ML-r²SCAN+rVV10 with HSE06 band edges gives KNiF3(100) on CuGaS2(101) a valence band step from CuGaS2 to KNiF3 of -2.45 eV. ML-r2SCAN meta-GGA gives glassy Al19.6Si10Na6.8Hf3.6O60 (remark: a learned potential made the glass) a zero-frequency dielectric constant of 7.5. ML-r2SCAN meta-GGA predicts that Ga5Sc2 (space group Amm2, No. 38) has an enthalpy of formation of -0.53 eV/atom. ML-r²SCAN+rVV10 predicts that the Sn(100)/YN(100) interface (remark: this method failed a lab check) has a work per unit area to separate the interface into two free surfaces of 0.98 J/m2. ML-r²SCAN+rVV10 gives Ru(0001) on top of MoSi-terminated Mo3Si(001) (A15 structure) (remark: this method failed a lab check) a reversible work per unit area to separate the interface into two free surfaces of 4.69 J/m2. ML-r2SCAN meta-GGA predicts that a film of Co2Si on GaP(110) has an interfacial energy of 1.41 J/m2. ML-r²SCAN with HSE06's shift predicts that glassy Si17.4B13.8Al8.3O46N14.5 (remark: a learned potential made the glass; this method failed a lab check) has an estimated band gap energy by the Tauc method of 5.71 eV. ML-r2SCAN meta-GGA predicts that Ca2Nd3O14Sm3Y2 (space group P-1, No. 2) has a static dielectric constant of 21.1. ML-r²SCANh gives Ba6O8Sn (space group Fm-3m, No. 225) an ion-clamped dielectric constant of 3.50. ML-r²SCAN+U+rVV10 predicts that Br8MnNa3Rb3 (space group R-3m, No. 166) has a hole effective mass m_h* of 5.9 m₀. ML-r²SCAN with HSE06 band edges gives a film of CoZn13 on c-BN(001) (remark: this method failed a lab check) an n-SBH of 3.22 eV. ML-HSE06 hybrid DFT gives amorphous Se72Al22Y6 oxynitride with 13% N (remark: a learned potential made the glass) an estimated energy gap including band tails of 3.90 eV. ML-r²SCAN with HSE06's shift gives glassy GeTeS (atomic ratio Ge:Te:S = 28:56:16) (remark: a learned potential made the glass; this method failed a lab check) an estimated band gap energy by the Tauc method of 0.69 eV. ML-r²SCAN and r²SCAN+rVV10 predicts that C16H6O8Ag2 (space group P-4n2) has an ion-clamped dielectric constant of 3.31. ML-r²SCAN+rVV10 with HSE06 band edges gives Mg on In's site in LaIn3Te6 (space group P21/m) (remark: further charges may be stable) a trap level E_t − E_v (1-/0) of 0.00 eV. ML-r2SCAN meta-GGA predicts that the Mg_Ta–Ta_Mg double antisite in Ba5MgO12Ta2 (space group Cmcm, No. 63) (charge: 0) has a formation energy of a close antisite pair of 0.73 eV. ML-r2SCAN meta-GGA gives the (110) AlBaO5Ta surface (space group C2/c, No. 15) a surface energy of 1.03 J/m2. ML-r²SCAN+rVV10 predicts that amorphous Ge52Ti24Ga19Si5 oxide (remark: a learned potential made the glass) has a mass per unit volume of 3.89 g/cc. ML-r2SCAN meta-GGA predicts that Co3Ir4Zr (space group P4/mmm, No. 123) has a shear modulus G of 116 GPa. ML-r²SCAN+rVV10 predicts that the (110) Ga4La3Sb4 surface (space group P2/m, No. 10) has a surface energy of 0.82 J/m2. ML-r2SCAN meta-GGA gives BeMgTe2 (space group Pmc2_1, No. 26) an electronic part of the relative permittivity at the r²SCAN level of 5.91. ML-r2SCAN meta-GGA gives KSb (space group P2_12_12_1, No. 19) (temperature: 300) an isotope-pure κ_ph at T = 300 K, averaged over directions (BTE, r2SCAN) of 0.50 W/(m K). ML-HSE06 + spin-orbit coupling gives a Zn0.5625Cd0.4375Se/Zn0.75Mg0.25S0.5Se0.5 heterostructure grown on GaAs(001) (remark: this method failed a lab check) a conduction band step from Zn0.5625Cd0.4375Se to Zn0.75Mg0.25S0.5Se0.5 of 0.59 eV. ML-r2SCAN meta-GGA predicts that FeTa in contact with a-SiO2 (remark: a learned potential made the glass) has an unrelaxed work of separation of 2.18 J/m2.